# Approximate values from a learned model

When a NbIr(100) contact to CuScS₂(11-20) is calculated with ML-r2SCAN+rVV10 with HSE06 band edges (remark: this method failed a lab check), the n-SBH is 0.6 eV.

We ran ML-r2SCAN+rVV10 with HSE06 band edges on P42/mnm RuO2(100) on I4/mmm Na3PaF8(001) (remark: this method failed a lab check) and found that its n-SBH is 3.0 eV.

We ran ML-r2SCAN+rVV10 with HSE06 band edges on Pm-3m Pd3Sn(100) on R-3m RbLaSe2(10-14) (remark: this method failed a lab check) and found that its n-SBH is 1.0 eV.

We ran ML-r2SCAN+rVV10 with HSE06 band edges on a hexagonal NbN(10-10) contact to Ba₂CaWO₆(001) (remark: this method failed a lab check) and found that its n-SBH is 1.2 eV.

When a Ho(10-11) contact to NaCl(100) is calculated with ML-r2SCAN+rVV10 with HSE06 band edges (remark: this method failed a lab check; 4f levels left out), the n-SBH is 0.9 eV.

When R-3m PdCoO2(0001) on Fm-3m NaI(100), fit 2 is calculated with ML-r2SCAN+rVV10 with HSE06 band edges (remark: this method failed a lab check), the n-SBH is 0.9 eV.

When a Ti₃AlC(100) contact to As₂O₅(100) is calculated with ML-r2SCAN+rVV10 with HSE06 band edges (remark: this method failed a lab check), the n-SBH is 0.0 eV.

We ran ML-r2SCAN+rVV10 with HSE06 band edges on P4/mmm BaNb7O9(001) on I4/mmm Rb2CaH4(001) (remark: this method failed a lab check) and found that its n-SBH is 1.2 eV.

When I41md NbAs(103) on Pnma Ca3SiO(100) is calculated with ML-r2SCAN+rVV10 with HSE06 band edges (remark: this method failed a lab check), the n-SBH is 0.8 eV.

We ran ML-r2SCAN+rVV10 with HSE06 band edges on a MnPt(110) contact to MnSe(100) (remark: this method failed a lab check) and found that its n-SBH is 1.3 eV.

When a TaP(101) contact to CdZnTe₂(100) [zincblende (110)], fit 2 is calculated with ML-r2SCAN+rVV10 with HSE06 band edges (remark: this method failed a lab check), the n-SBH is 0.5 eV.

When C2/m Pt3Si(110) on Cmc21 Mg2PN3(100) is calculated with ML-r2SCAN+rVV10 with HSE06 band edges (remark: this method failed a lab check), the n-SBH is 3.6 eV.

We ran ML-r2SCAN+rVV10 with HSE06 band edges on a WSi₂(001) contact to tetragonal ZrO₂(001) (remark: this method failed a lab check) and found that its n-SBH is 1.0 eV.

When a ScAl₃(100) contact to K₂Se(110) is calculated with ML-r2SCAN+rVV10 with HSE06 band edges (remark: this method failed a lab check), the n-SBH is 0.4 eV.

When a Ti₃Ge(100) contact to cubic GeTe(110) is calculated with ML-r2SCAN+rVV10 with HSE06 band edges (remark: this method failed a lab check), the n-SBH is 0.4 eV.

When a Ni₃Se₂(01-12) contact to cubic ZnS(100), fit 2 is calculated with ML-r2SCAN+rVV10 with HSE06 band edges (remark: this method failed a lab check), the n-SBH is 1.9 eV.

When a MnAs(10-10) contact to GdScO₃(100) is calculated with ML-r2SCAN+rVV10 with HSE06 band edges (remark: this method failed a lab check; 4f levels left out), the n-SBH is 2.8 eV.

We ran ML-r2SCAN+rVV10 with HSE06 band edges on a Co₂Si(001) contact to cubic CdSe(110) (remark: this method failed a lab check) and found that its n-SBH is -0.3 eV.

When P41212 Ti5Si4(001) on P63/mmc BN(0001), fit 2 is calculated with ML-r2SCAN+rVV10 with HSE06 band edges (remark: this method failed a lab check), the n-SBH is 1.9 eV.

We ran ML-r2SCAN+rVV10 with HSE06 band edges on a V₃B₄(001) contact to RbSmS₂(10-14) (remark: this method failed a lab check; 4f levels left out) and found that its n-SBH is 0.3 eV.

When a Nd(0001) contact to CsF(100), fit 2 is calculated with ML-r2SCAN+rVV10 with HSE06 band edges (remark: this method failed a lab check; 4f levels left out), the n-SBH is 0.6 eV.

When Fd-3m LaNi2(100) on P63/m PrBr3(10-10) is calculated with ML-r2SCAN+rVV10 with HSE06 band edges (remark: this method failed a lab check; 4f levels left out), the n-SBH is 0.7 eV.

When Fm-3m Ca(100) on I4/mmm Sr2ZnN2(110) is calculated with ML-r2SCAN+rVV10 with HSE06 band edges (remark: this method failed a lab check), the n-SBH is 0.0 eV.

When a Pt₂Ge₃(001) contact to AgGaS₂(110), fit 4 is calculated with ML-r2SCAN+rVV10 with HSE06 band edges (remark: this method failed a lab check), the n-SBH is 1.0 eV.